These calculated values have been blurred a little, so none is exact

approximate HSE06 gives Zn_Mg bound to a nearest-neighbour Mg vacancy in charge state -2 in MgO [Fm-3m] (rock-salt) (remark: 1 of the search's elastic bands or relaxations gave no result, which could hide a lower path) an activation energy for migration (in all three dimensions) of 1.73 eV.

approximate HSE06 gives diffusing In interstitials in charge state +1 in Y3Al5O12 (garnet) a diffusion barrier (in all three dimensions) of 0.26 eV.